Estimated by a model fitted to DFT

ML-estimated r2SCAN+rVV10 predicts that a Fd-3m PrPt2(100)/Pnma Sr2Si(001) junction (remark: this method failed a lab check: work of separation) has a work of separation (WoS) of 1.96 J/m².